Estimates, from a fitted model

Each compound, then its ML-estimated room-temperature thermal conductivity [W/(m K)]
NaAl2AgO4, 4.80
CaH4O6Se, 1.37
Pb5Se2I6, 0.367
LiY0.2Lu0.8F4, 3.81
AgBr0.76Cl0.24, 0.64
Mg0.95Al0.05B2, 97
Ti0.22Ta0.78C, 44.4
Fe0.8In0.2BO3, 8.1
AgSe2, 5.9
Ag2K4Se3, 1.11
Pd3Zr3V4, 8.8
Ca2SiH12N2F14, 1.16
Sc1.15Dy0.85Si2O7, 5.2
VTe3Ge, 1.47
CrAs1.9P0.1, 3.84
BaAg2SnSe3.88S0.12, 0.441
Mo2Ca3O9, 2.58
rhombohedral AgCoSe2 [R3m], 2.44
B10Ca6O21, 5.9
BeTb2Te4, 1.16
Ta1.25Ti0.75Nb3, 19.2
Rb2NaGdF6, 1.51
ZnLi2O2, 7.8
Sn2Eu5TbAs6P, 1.10